Properties predicted by machine learning for materials that may not exist.

ML-r2SCAN predicts that tetragonal Tl<sub>2</sub>KHfOF<sub>5</sub> [I4mm] has a mean electron effective mass of 0.5 electron masses.